Formula, Symmetry, Case, Functional, Result
Ir2GaAs, Pmn21, (110) surface, ML-r2SCAN meta-GGA, azimuthally averaged tensile surface stress 0.8 N/m
Cu5In, Cmmm, -, ML-r2SCAN meta-GGA, "ωp,min 8.3 eV"
LaGaSi7Mo3Rh2, P4/m, -, ML-r2SCAN meta-GGA, E_coh 5.4 eV/atom
Y2NiRu3, P6_3/mmc, -, ML-r2SCAN meta-GGA, E_coh 5.6 eV/atom
Hg6O2N, P-31m, -, ML-r2SCAN meta-GGA, Im ε_inter at ħω = 1.5 eV 5.6
Ir8Ta, I4/mmm, -, ML-r2SCAN meta-GGA, maximum plasma frequency 6.4 eV
Rb6NaLiBr8, Pnma, -, ML-r²SCAN+rVV10, energy offset of the second conduction band from the first 0.8 eV
Cd2MnTa2O8, C2/c, -, ML-r²SCAN+U, dE_g/dP -21 meV/GPa
Li3VO4, Pnma, -, ML-r²SCAN+U, maximum spin moment within an atomic sphere 1.1 μ_B
Ti2Pt, I4/mmm, "neutral vacancy on the Pt sublattice (VPt), platinum-rich environment", ML-r2SCAN meta-GGA, defect formation energy without geometry optimisation 3.0 eV
LaPtSi4, Cmmm, -, ML-r2SCAN meta-GGA, luminous transmittance of a 10 nm thick film 23 %
K5H3Br2, C2/m, -, ML-r²SCAN+rVV10 shifted to the HSE06 gap, energy at which direct absorption first reaches 10 per micrometre 5.1 eV